Rough figures, taken from calculations and perturbed at random

Task: estimate the approximate HSE result for the Sc_Al-B_Al complex in 2H-AlN.
Answer: ε(-/0) − E_v 5.8 eV